Estimates, from a fitted model

# ML-estimated forbidden gap [eV]; ML-estimated Debye temperature θ_D [K]; ML-estimated modulus of compression [GPa]
CrSeBr, 1.33, 213, 19.3
K3DyP2, 1.24, 222, 25.7
K2Al3AgTe6 [C2/c, No. 15], 1.94, 163, 21.5
InAg11Sb2Te8S2, 0.81, 134, 34.8
Tl0.1Ba0.9Fe1.79Se3, 0.38, 191, 30.3
SeI, 1.73, 116, 9.6
CrOF, 3.24, 559, 126
CdTe0.95Se0.05, 1.45, 160, 41.7
Ge0.97Sn0.03Se, 1.13, 219, 34.6
PrHoSe3, 1.57, 232, 69
AuH3C5O3, 2.84, 217, 15.6
LaSbS2N, 1.82, 247, 48.7
In8Te10.97S4.03, 1.21, 167, 26.8
NaYTe2, 2.29, 206, 30.9
LiSb(PS3)2, 2.42, 223, 20.7
MnSi0.92Ag2Ge0.08S4, 2.67, 235, 63
PdSeF, 1.35, 221, 51
Fe1.75Sc0.25Se3O9, 2.58, 295, 35.4
ZnTe0.41Se0.59, 2.27, 250, 60
Y2O2.92Se0.08, 5.30, 485, 146
MnTeO4, 2.52, 431, 123
Ba3In2N4, 1.45, 267, 70
CuGe2P0.77S2N1.23, 1.64, 303, 42.7
KSrAl5O9, 5.90, 518, 89
NaAgS4 [P21/m, No. 11], 2.18, 211, 25.6
PrIn3Bi2PbSe10, 0.93, 186, 42.8
K0.4Li0.6H3S2O6, 6.63, 319, 18.5
Cs3Nb2AsS11, 2.01, 182, 16.8
Al0.1In0.9Sb, 0.40, 210, 47.9
LiSnAs, 0.55, 256, 36.6
Ba2YbNb0.5Ru0.5O6, 2.38, 379, 130
Ir0.67Se1.9S0.1, 0.79, 268, 98